Estimates, from a fitted model

For each compound: ML-estimated elastic constant c13 [gigapascals]; ML-estimated bulk modulus B [GPa]
N3.6O2.4Si | 11.8 16.2
ZrAl0.3Ga2.7 | 53 100
In3GaO6 (R-3) | 128 188
HfNiPd2 | 130 194
CuBrF | 13.7 22.7
Lu2CeGe2 (I4/mmm) | 37.3 72
GaSe2 | 11.9 29.6
NiAl3Sc | 61 106
Mg2V3Ag3F22 | 23.2 28.2
CaZnIr2O6 | 111 178
Zr3NaSb4F25 | 18.5 25.3
Mg0.98Si0.02 (P63/mmc) | 21.2 36.2
YCo2B2C | 130 192
Al3Mg | 41.8 62
Mo5SnS2 | 119 162
KTlS2 | 11.8 23.7